crystal  space group  system  functional  result
ordered Mg₀.₂Cd₀.₈S  P3m1  -  ML-r²SCAN+rVV10  m_h* 1.4 m_0
TlO2  P21/c  -  ML-r2SCAN  m_h* 2.1 m_0
lithium perrhenate  I4₁/a  -  ML-r2SCAN  m_h* 5 m_0
Ba2ScLi5As6  P213  -  ML-r2SCAN  m_h* 1.1 m_0
Al₂TlCdAg₅S₈  Imm2  -  ML-r2SCAN  m_h* 1.0 m_0
C₉H₁₂CuN₄O₄  P1̄  -  ML-r2SCAN  m_h* 18 m_0
K₈Na₃La₃Ga₂Br₂₆  P3̄m1  -  ML-r²SCAN+rVV10  m_h* 5 m_0
NaHoScO₄  C2  -  ML-r²SCAN+U  m_h* 4 m_0
Ba₂YO₃Cl  P4/nmm  -  ML-r2SCAN  m_h* 2.1 m_0
Ac₄SrS₇  C2/m  -  ML-r2SCAN  m_h* 1.4 m_0
Cu₂YUTe₄  C2/m  -  ML-r²SCAN+rVV10  m_h* 1.0 m_0
Rb₂ZrCl₄F₂  C2/m  -  ML-r²SCAN+rVV10  m_h* 2.2 m_0
RbCaTmI₆  P3̄1c  -  ML-r²SCAN+rVV10  m_h* 2.8 m_0
AgGe(FeH₃)I₃  Cc  carriers: holes  ML-HSE06 with spin-orbit coupling where it matters, averaged at 300 K, over all directions  HSE06 mean hole effective mass m_h* 1.2 m_0
Li₂MnBr₆  P3̄1m  -  ML-r²SCAN+rVV10  m_h* 1.6 m_0
Ba₅BeTePdO₁₁  P312  -  ML-r2SCAN  m_h* 7 m_0
P6H18C9O7  Pmn21  -  ML-r²SCAN+rVV10  m_h* 5 m_0
HfZrCu2Ge2O10  P-3  -  ML-r2SCAN  m_h* 8 m_0
Cd₂VN₃  Cmce  -  ML-r2SCAN  m_h* 1.0 m_0
Na₃Ge₄Bi₃Se₁₆  P1̄  -  ML-r2SCAN  m_h* 2.2 m_0
NaSr₃WO₆  C2/c  -  ML-r²SCAN+U  m_h* 9 m_0
CsPO₂NH  R3̄  -  ML-r2SCAN  m_h* 17 m_0
ZnGeTeO6  P42nm  -  ML-r2SCAN  m_h* 1.9 m_0
Tl₂YNpCl₈  P6₃/m  -  ML-r²SCAN+rVV10  m_h* 37 m_0